Estimated by a model fitted to DFT

Pm-3m Ni3Si(110) on Pnma PrScO3(001) by estimated r2SCAN+rVV10 (remark: this method failed a lab check: work of separation) -> work of separation 2.1 J/m^2